# A fitted model's guesses (not first-principles results)

Calculations on Sc12MgRu5(010) [Immm, #71] with ML-r2SCAN yield a surface energy of 1.26 J/m².
Calculations on Ta11O8(001) [Pnma, #62] with an ML model of the study of adsorption in HSE06+D4 (starting from r²SCAN's structures) yield an adsorption energy of S by HSE06+D4 of -2.73 eV.
With ML-r²SCAN+rVV10, we obtain for the Ta2PdTe6 homobilayer (remark: this method failed a lab check) a work of separation of 0.352 J/m².
With ML-r2SCAN, we obtain for Ca2CuO3 [Immm, #71] a mean linear thermal expansion at 300 K of 12.4 ppm/K.